Task: estimate the ML-DFT-PBEsol result for PaCa3NaO4F9 (P-1).
Answer: modulus of rigidity (G) 22.3 GPa

Task: estimate the ML-DFT-r2SCAN result for the AlIr3Tb2(0001) surface (R-3m).
Answer: work function 2.99 eV

Task: estimate the ML-r2SCAN+rVV10 result for C21H18O7 (P1).
Answer: modulus of rigidity (G) 5.6 GPa

Task: estimate the ML-DFT-r2SCAN result for ZnPd4Co (P4/mmm).
Answer: unscreened plasma frequency 5.87 eV

Q: What does ML-DFT-r2SCAN give for Pb2ClO3F (P6_3/m) (at 300 K)?
A: The isotope-pure lattice thermal conductivity (LTC) is 0.92 W m-1 K-1.

Task: estimate the ML-HSE06+SOC result for the GaAs/Al0.1875Ga0.8125As interface, coherently strained to (110)-oriented In0.375Al0.625As (remark: this method failed a lab check).
Answer: valence band offset Ev(first layer) − Ev(second layer) 0.11 eV

Task: estimate the ML-HSE06+SOC result for the In0.125Ga0.875As0.375Sb0.625/In0.4375Al0.1875Ga0.375As interface, coherently strained to (001)-oriented InP (remark: this method failed a lab check).
Answer: conduction band offset Ec(second layer) − Ec(first layer) -0.27 eV

Task: estimate the ML-DFT-r2SCAN result for Ag as a dilute alloying solute in titanium (P6_3/mmc).
Answer: impurity solution energy relative to its pure element 0.43 eV